Within ML-r²SCAN+rVV10, the (010) surface of K3TaTe4 [Pmn21] is found to have a VBM depth below vacuum of 4.41 eV. Within ML-DFT (r2SCAN), the (103) Ag1 Pt9 V2 surface [P4/mmm, No. 123] is found to have an electron work function of 5.13 eV.